crystal & symmetry & system & method & remark & result \\
\hline
CaZr4O9 & P321 & Nb on Zr's site & ML-r2SCAN with HSE06 band edges & further charges may be stable & (+/0) thermodynamic transition level above the valence band edge 4.08 eV \\
TlCo3S5 & C2/m & - & ML-r2SCAN+rVV10 & - & incompressibility 82 GPa \\
Mo2In2CsO10H3 & C2/m & - & ML-r2SCAN+U & - & m_e* 4.7 m₀ \\
Se0.73Ga0.15Sn0.12 glass & - & - & an ML model of a learned potential & - & mass density ρ_m 4.55 g/cm^3 \\
MnCa5Te6 & C2/m & - & ML-hybrid DFT (HSE06) & - & estimated band gap E_g 2.38 eV \\
Pnma SrCO3(001) on Pn-3m SiC2N4(111) & - & - & ML-r2SCAN+rVV10 & this method failed a lab check & work of interfacial separation 1.13 J/m2 \\
interface of PbZrO3 with SrHfO3 (substrate: PrScO3(001)) & - & - & an ML model of a dielectric-dependent hybrid + SOC & this method failed a lab check & valence-band edge of PbZrO3 above that of SrHfO3 1.31 eV \\
monoclinic Al2O3(100)/Sb2Te3(0001) interface & - & - & ML-r2SCAN+rVV10 with HSE06 band edges & - & valence-band edge of Al2O3 above that of Sb2Te3 -3.07 eV \\